Crystal  Symmetry  Method  Real part of the refractive index at 589 nm with the electric field perpendicular to c
hexagonal AlAuS2  P63/mmc  ML-r²SCAN shifted to the HSE06 gap  2.68